Properties predicted by machine learning for materials that may not exist:

monolayer SnO on Pd(100) by ML-r²SCAN+rVV10 -> unrelaxed work of separation W$_{sep}$ 2.52 J/m2